Learned estimates of DFT results for real and hypothetical materials

With ML-r2SCAN+rVV10, we obtain for 1L SnO on a ZrTe2 electrode a unrelaxed work of separation of 0.21 J/m². Calculations on monolayer WSSe (Se side down) on Rh(100) with ML-r2SCAN+rVV10 yield a unrelaxed work of separation of 1.38 J/m². With ML-r2SCAN+rVV10, we obtain for 1L MoTe2 on a Ti(10-11) electrode a unrelaxed work of separation of 1.78 J/m². With ML-r2SCAN+rVV10, we obtain for 1L SnSe2 on a Mo(110) electrode a unrelaxed work of separation of 6.36 J/m². Calculations on 1L PtTe2 on a Hf(10-10) electrode with ML-r2SCAN+rVV10 yield a unrelaxed work of separation of 2.96 J/m². With ML-r2SCAN+rVV10, we obtain for 1L MoSe2 on an Ag(110) electrode a unrelaxed work of separation of 0.77 J/m². Calculations on 1L PdSe2 on a CuZn(110) electrode with ML-r2SCAN+rVV10 yield a unrelaxed work of separation of 1.86 J/m². With ML-r2SCAN+rVV10, we obtain for 1L TiS3 on a Cu(110) electrode a unrelaxed work of separation of 1.51 J/m². Calculations on 1L PtTe2 on a TiSe2 electrode with ML-r2SCAN+rVV10 yield a unrelaxed work of separation of 0.30 J/m². With ML-r2SCAN+rVV10, we obtain for monolayer SnS on W(110) a unrelaxed work of separation of 3.77 J/m². Calculations on monolayer HfSe2 on ZrC(100) with ML-r2SCAN+rVV10 yield a unrelaxed work of separation of 0.69 J/m². Calculations on 1L WSi2N4 on a Sn(101) electrode with ML-r2SCAN+rVV10 yield a unrelaxed work of separation of 0.29 J/m². Calculations on monolayer GaTe on Ti(11-20) with ML-r2SCAN+rVV10 yield a unrelaxed work of separation of 4.62 J/m². Calculations on 1L SnS on a Pd(100) electrode with ML-r2SCAN+rVV10 yield a unrelaxed work of separation of 2.48 J/m². Calculations on 1L ZrNCl on a PdBi2 electrode with ML-r2SCAN+rVV10 yield a unrelaxed work of separation of 0.29 J/m². With ML-r2SCAN+rVV10, we obtain for 1L SnSe on a HfSiS electrode a unrelaxed work of separation of 0.38 J/m². Calculations on monolayer SnSe on Ti3C2Cl2 with ML-r2SCAN+rVV10 yield a unrelaxed work of separation of 0.28 J/m². Calculations on 1L GaTe on a Pb(100) electrode with ML-r2SCAN+rVV10 yield a unrelaxed work of separation of 0.28 J/m². Calculations on monolayer α-In2Se3 (octahedral In down) on Cd(0001) with ML-r2SCAN+rVV10 yield a unrelaxed work of separation of 0.55 J/m². Calculations on 1L Bi2Se3 on a Zn(0001) electrode with ML-r2SCAN+rVV10 yield a unrelaxed work of separation of 0.45 J/m². Calculations on monolayer BiOBr on graphite with ML-r2SCAN+rVV10 yield a unrelaxed work of separation of 0.26 J/m². Calculations on 1L h-BN on a RhTe2 electrode with ML-r2SCAN+rVV10 yield a unrelaxed work of separation of 0.25 J/m². With ML-r2SCAN+rVV10, we obtain for 1L MoSe2 on a CoSi2(110) electrode a unrelaxed work of separation of 0.66 J/m². Calculations on 1L ZrSe2 on a Ni(111) electrode with ML-r2SCAN+rVV10 yield a unrelaxed work of separation of 1.33 J/m². With ML-r2SCAN+rVV10, we obtain for 1L HfS2 on an Ir(100) electrode a unrelaxed work of separation of 2.03 J/m². With ML-r2SCAN+rVV10, we obtain for monolayer SnS2 on Al(100) a unrelaxed work of separation of 7.55 J/m². With ML-r2SCAN+rVV10, we obtain for 1L SnS2 on a Bi(0001) electrode a unrelaxed work of separation of 0.32 J/m². With ML-r2SCAN+rVV10, we obtain for 1L antimonene on an Ag(110) electrode a unrelaxed work of separation of 0.91 J/m². With ML-r2SCAN+rVV10, we obtain for 1L phosphorene on a Re(0001) electrode a unrelaxed work of separation of 3.81 J/m². With ML-r2SCAN+rVV10, we obtain for monolayer SnS on Al(110) a unrelaxed work of separation of 0.94 J/m². With ML-r2SCAN+rVV10, we obtain for 1L WSSe (S side down) on a Pd(110) electrode a unrelaxed work of separation of 1.51 J/m². With ML-r2SCAN+rVV10, we obtain for 1L BiOI on a Pt(111) electrode a unrelaxed work of separation of 0.61 J/m².